About these data: all values are estimated by a machine-learned model of the named method and are neither calculated nor measured. Some random noise has been added.

For the Pd_i defect immediately neighbouring one Zn atom in place of a host Si atom in Si (Fd-3m), we find the surrogate HSE06 pair binding strength (energy by which the neutral pair lies below its separate neutral constituents) to be 2.0 eV.
The table lists the surrogate HSE06 overall binding energy for a single Al3InV defect in Si (remark: all defects neutral) as 5.2 eV.
This section concerns Al on the Ge sublattice as a nearest neighbour of a single Li interstitial in germanium (remark: all defects neutral), whose pairwise binding energy in surrogate HSE06 is about 1.75 eV.
For the interfacial segregation energy (energy at the preferred interface site, taking the semiconductor interior as zero) for substitutional Ga at the Mo/Si(111) interface (remark: an idealized interface), the surrogate r2SCAN value is -1.0 eV.
